## glassy 75MgO–25TiO2 (mol%)
ML-r²SCAN+rVV10 results
remark: a learned potential made the glass
formation energy per atom: -3.04 eV per atom

## amorphous Ni46H54 at 2.296 g/cm³
ML-r²SCAN+rVV10 results
remark: a learned potential made the glass
formation energy per atom: 0.13 eV per atom

## amorphous Ge3Se70Te27
ML-r²SCAN+rVV10 results
remark: a learned potential made the glass
formation energy per atom: 0.08 eV per atom

## amorphous As4Te83S6Sb7
ML-r²SCAN+rVV10 results
remark: a learned potential made the glass
formation energy per atom: 0.10 eV per atom

## amorphous Sb67Al33 oxynitride with 19% N
ML-r²SCAN+rVV10 results
remark: a learned potential made the glass
formation energy per atom: -1.78 eV per atom

## amorphous Li56Si44 oxynitride with 41% N
ML-r²SCAN+rVV10 results
remark: a learned potential made the glass
formation energy per atom: -2.05 eV per atom

## amorphous As29Se60Al11
ML-r²SCAN+rVV10 results
remark: a learned potential made the glass
formation energy per atom: -0.21 eV per atom

## glassy Si57Ge10Se33
ML-r²SCAN+rVV10 results
remark: a learned potential made the glass
formation energy per atom: -0.07 eV per atom

## amorphous Hf67Mg33 oxynitride with 32% N
ML-r²SCAN+rVV10 results
remark: a learned potential made the glass
formation energy per atom: -2.85 eV per atom

## amorphous Si79La21 oxide
ML-r²SCAN+rVV10 results
remark: a learned potential made the glass
formation energy per atom: -3.15 eV per atom

## amorphous Zn54W26Ge20 oxide
ML-r²SCAN+rVV10 results
remark: a learned potential made the glass
formation energy per atom: -1.88 eV per atom

## glassy 42.8SrO–41.6PbO–15.6Y2O3 (mol%)
ML-r²SCAN+rVV10 results
remark: a learned potential made the glass
formation energy per atom: -2.60 eV per atom